# Surrogate-model predictions for possibly hypothetical materials

Sr<sub>2</sub>CuInO<sub>4</sub> (P2<sub>1</sub>/c) was studied in ML-r2SCAN, where its low-frequency dielectric constant equals 12.